{"compound": "yttrium nickel germanide YNiGe", "space_group": "Pnma", "method": "ML-r²SCAN", "stiffness matrix element C66 [GPa]": 59.7}
{"compound": "Mn2Zn5", "space_group": "C2/m", "method": "ML-r²SCAN", "stiffness matrix element C66 [GPa]": 66.7}
{"compound": "intermetallic SrYZn2", "space_group": "P4/mmm", "method": "ML-r²SCAN", "stiffness matrix element C66 [GPa]": 36.9}
{"compound": "Ta4Mn2ReSi6W2", "space_group": "P4/mbm", "method": "ML-r²SCAN", "stiffness matrix element C66 [GPa]": 158.1}
{"compound": "TaFe6Re4Mo4Ir4", "space_group": "P21", "method": "ML-r²SCAN", "stiffness matrix element C66 [GPa]": 127.3}
{"compound": "yttrium cobalt rhenium oxide Y2CoReO6", "space_group": "P21/c", "method": "ML-r2SCAN+U", "stiffness matrix element C66 [GPa]": 79.7}
{"compound": "HfPd5", "space_group": "C2/m", "method": "ML-r²SCAN", "stiffness matrix element C66 [GPa]": 91.8}
{"compound": "intermetallic Mg5PtSn", "space_group": "P4/mmm", "method": "ML-r²SCAN", "stiffness matrix element C66 [GPa]": 25.0}
{"compound": "PdRh4N2H6I2", "space_group": "P21/c", "method": "ML-r2SCAN+rVV10", "stiffness matrix element C66 [GPa]": 18.0}
{"compound": "lanthanum chromium titanium arsenide La2CrTi3As4", "space_group": "P-4m2", "method": "ML-r²SCAN", "stiffness matrix element C66 [GPa]": 63.0}
{"compound": "MgZr8Co3Ni3Rh21", "space_group": "C2/m", "method": "ML-r²SCAN", "stiffness matrix element C66 [GPa]": 95.7}
{"compound": "scandium titanium aluminum silicide ScTi2AlSi3", "space_group": "Cmm2", "method": "ML-r²SCAN", "stiffness matrix element C66 [GPa]": 115.5}